Values estimated by a neural network for known or invented materials (not calculations).

Crystal  Symmetry  Case  Theory  Ionization energy [eV]
BaCO3 (barium carbonate)  Pnma, no. 62  (1 0 0) facet, from the bulk band edges  ML-DFT-HSE06  6.79
Mg6Ni3Fe2O12  C2/m, no. 12  (2 2 1) facet, from the bulk band edges  ML-DFT-HSE06  5.57
BaCaTa2O7  Immm, no. 71  (1 0 3) facet, from the bulk band edges  ML-DFT-r2SCAN  6.26
ordered Mg0.6Hg0.4S  I-4m2, no. 119  (1 0 0) facet, from the bulk band edges  ML-r2SCAN+rVV10  6.05
TlO  I4/mcm  (301) surface, from the bulk band edges  ML-DFT-HSE06  5.33
AcMoO4  Cmcm  (100) surface, from the bulk band edges  ML-r2SCAN+U  4.71
AlIn2Ag4BSe8  P1  (100) surface, from the bulk band edges  ML-DFT-HSE06  6.06
BaZnF4 (barium zinc fluoride)  Cmc21, no. 36  (1 0 0) facet, from the bulk band edges  ML-DFT-HSE06  7.62